formula  space group  case  functional  remark  valence band maximum below the vacuum level [eV]
SmHfF7  P21/c  (10-1) surface, from the bulk band edges  ML-DFT-HSE06  4f levels left out  11.44
SrCuO2  Pnma, orthorhombic  (102)-oriented surface, from the bulk band edges  ML-DFT-HSE06  -  4.89
Zn2TiO4  Fd-3m  (100) surface, from the bulk band edges  ML-DFT-HSE06  -  8.21
NaSrBO3  P21/c  (001) surface, from the bulk band edges  ML-DFT-r2SCAN  -  4.08